Machine-learning estimates, not calculations

the Pmmn CuTe (001)/P42/mnm MgH2 (110) interface was studied in ML-estimated r2SCAN+rVV10 (remark: this method failed a lab check: work of separation), where its ideal work of separation equals 0.17 J/m^2.